Surrogate-model predictions

S diffusing interstitially in C [Fd-3m, #227] (diamond-cubic, q=+2) was studied in ML-estimated hybrid DFT (HSE06), where its migration barrier equals 2.48 eV.